Estimated by a model fitted to DFT

Pca21 CoAsS(010) on Cmc21 Bi2GeO5(100) was studied in estimated r2SCAN+rVV10, where its work of separation W_sep equals 1.47 J m⁻². Cmmm Ta5B6(010) on P63/mmc Hf(0001) was studied in estimated r2SCAN+rVV10, where its work of separation W_sep equals 5.6 J m⁻². Within estimated r2SCAN+rVV10, Na(110) on MoN(10−11) (δ-MoN structure) (remark: this method has passed no lab check, and failed one on pairs that react) is found to have a work of separation W_sep of 1.43 J m⁻². Pna21 MgGeN2(010) on Pnma Sr2Si(001) was studied in estimated r2SCAN+rVV10, where its work of separation W_sep equals 1.08 J m⁻². Within estimated r2SCAN+rVV10, P6₃/mcm Hf₅Al₃N (10-10) covered by Fm-3m gold (110) is found to have a work of separation W_sep of 3.62 J m⁻². Within estimated r2SCAN+rVV10, P-3m1 Li2CeP2(0001) on R-3m KPrO2(0001) is found to have a work of separation W_sep of 0.48 J m⁻². P-6m2 WC(10-11) on P4/nmm SnO(001) was studied in estimated r2SCAN+rVV10 (remark: this method failed a lab check: work of separation), where its work of separation W_sep equals 1.58 J m⁻². Im-3m tantalum (110) covered by Pm-3n Nb₃Pt (110) was studied in estimated r2SCAN+rVV10, where its work of separation W_sep equals 4.69 J m⁻². Within estimated r2SCAN+rVV10, Im-3m potassium (110) covered by R-3m diyttrium carbide (10-14) is found to have a work of separation W_sep of 0.5 J m⁻². Within estimated r2SCAN+rVV10, I4₁/a calcium tungstate (101) covered by Fm-3m copper (111) (remark: this method failed a lab check: work of separation) is found to have a work of separation W_sep of 0.67 J m⁻². Within estimated r2SCAN+rVV10, Pca2₁ PtGeSe (100) covered by Fm-3m aluminum (111) (remark: this method failed a lab check: work of separation) is found to have a work of separation W_sep of 1.53 J m⁻². C2/m alumina (100) covered by I4₁/amd tantalum borate (110) was studied in estimated r2SCAN+rVV10, where its work of separation W_sep equals 0.9 J m⁻².